# A fitted model's guesses for possibly hypothetical materials

[ML-r²SCAN+rVV10] Rb2Na2HgSb2 (space group R-3m), at 300 K: lattice thermal diffusivity (D_lat) = 1.03 mm²/s